Approximate values: calculated results with some random noise added.

For the binding energy (positive if they attract) (Fermi level at the valence band's top) of the (Mn_Ga–Be_i) defect complex in wurtzite GaN (P63mc, hexagonal), approximate hybrid DFT (HSE06) yields about -0.58 eV.
The approximate hybrid DFT (HSE06) functional places the binding energy (positive if they attract) (between neutral defects) for the (C_Al–Ti_Al) defect complex in sapphire (Al2O3) (remark: C_Al–Ti_Al(0) has rearranged away from the named sites) at 1.36 eV.
What does approximate hybrid DFT (HSE06) give for the binding energy (positive if they attract) (between neutral defects) of the (Cd_In–O_P) defect complex in zinc-blende InP? 1.7 eV.
Result for MgB2 in contact with GaN(0001) (remark: this method failed its lab check), approximate r²SCAN with HSE06 band edges level, electron barrier: 1.48 eV.
Result for Fe migration by the interstitial mechanism in HfO2 (Pca21, polar orthorhombic, charge 0, unpaired electrons: 2), approximate DFT (r2SCAN) level, upper bound on the migration barrier (within the (0 1 0) plane): 1.63 eV.
Applied to interstitial As in the amorphous film of an a-Ti0.50(Si,Ge)0.50/Si0.5Ge0.5 contact (site 3, 3 Ti, 2 Ge and 2 Si neighbors, sample 17), approximate HSE06 + spin-orbit coupling gives the shift of the electron barrier as about 0.23 eV.
The approximate r²SCAN+rVV10 with HSE06 band edges prediction for the electron barrier of Fd-3m YPt2(110) on I4/mmm Rb2CaH4(001) (remark: this method failed a lab check: a barrier's change between two metals on one substrate) is 0.5 eV.
Evaluating the conduction offset (film less substrate) for a film of cubic CsPbCl3(100) on cubic CoAl2O4(100) with approximate r²SCAN+rVV10 with HSE06 band edges gives about -2.18 eV.
Approximate DFT (r2SCAN) puts the energy relative to the main interface site (in place of Si, in the interior of Si) for As_Ge or As_Si at the Si0.75Ge0.25/Si(001) interface (areal density 1.69 × 10¹⁴ cm⁻²) (remark: the alloy is an ordered stand-in) at about -0.04 eV.
Applied to O_i at the Si0.5Ge0.5/Si(001) heterointerface (areal density 1.69 × 10¹⁴ cm⁻²) (remark: the alloy is an ordered stand-in), approximate DFT (r2SCAN) gives the energy relative to the main interface site (as an interstitial, in the interior of Si0.5Ge0.5) as 0.0 eV.
In the approximate r²SCAN+rVV10 description of tetragonal CuInSe2(110) with a cubic Li2Te(110) overlayer, the work of separation is about 1.09 J/m².
The approximate r²SCAN (VASP, relaxed) prediction for the shift of the electron barrier of In_Si at the a-Ti0.50Si0.50/Si contact (plane 3, site 1, 4 Si neighbours, wide sample 1) is -0.04 eV.
We consider a film of cubic Na2S(111) on rhombohedral AlF3(0001), for which the approximate r²SCAN+rVV10 with HSE06 band edges valence offset (film less substrate) is 5.8 eV.
System: a vacancy of In next to interstitial H in InGaZnO4 (P2/m, an ordered alloy) (remark: the host may rearrange around v_In–H_i(0)); functional: approximate hybrid DFT (HSE06); metastable transition level above valence band (0/-1): 0.47 eV.
Density functional theory with approximate hybrid DFT (HSE06) puts the transition level above valence band (+1/0) for the (Ti_Hf–H_i) defect complex in zircon-type HfSiO4 at about 3.9 eV.
